Estimates for ideal, clean interfaces

{"compound": "film of Ti3InN(100) on SiC(100) (F-43m)", "method": "ML-estimated r2SCAN+rVV10", "remark": "this method failed a lab check: work of separation", "work of separation [J/m²]": 5.15}